Estimates only: a machine-learned model predicted what each named method would give, and no value below is a calculation or measurement. Some random noise has been added.

If you need the dopant segregation energy (best interface site relative to the semiconductor interior, negative if the interface is preferred) for ScGe on Si(110) with S on a host lattice site at the interface (remark: an idealized interface), ML-predicted r2SCAN gives -3.12 eV.
Checked the ML-predicted HSE06 neutral-pair binding energy (positive when the pair is more stable than its separate neutral parts) for Sc occupying one Si site in the first coordination shell of the Nb interstitial in silicon and got 2.3 eV.
With ML-predicted r2SCAN, the minimum segregation energy (interface minus semiconductor interior, at the most favourable site) for a single S interstitial at the junction of amorphous AlLaO3 and Ge(001) (remark: an idealized interface; a learned potential made the glass) is -0.7 eV.
Q: What is the ML-predicted HSE06 neutral-state binding energy for the centre in anatase TiO2 resulting from the capture of the Au_i defect by a vacant Ti site? A: 4.2 eV.
In the case of the nearest-neighbour configuration of substitutional Sc on the Ge site and a vacancy left by a missing Ge atom in quartz-type GeO2, the binding energy (energy released when two neutral defects form a neutral pair) from ML-predicted HSE06 is 3.36 eV.
ML-predicted HSE06 predicts the binding energy (separated minus paired, all defects neutral) for Cr at a site normally held by Ge with interstitial Ni as its nearest neighbour in germanium to be 1.6 eV.
The interface segregation energy obtained with ML-predicted r2SCAN for Pd at an interstitial site at the junction of Sb and Si(001) (remark: an idealized interface) is -1.07 eV.
What does ML-predicted r2SCAN give for the solute segregation energy (energy with the dopant at its preferred interface site less that with it in the semiconductor) of a single Zn atom replacing Si sitting between the Au (fcc) film and the Si(111) surface (remark: an idealized interface)? about -0.83 eV.
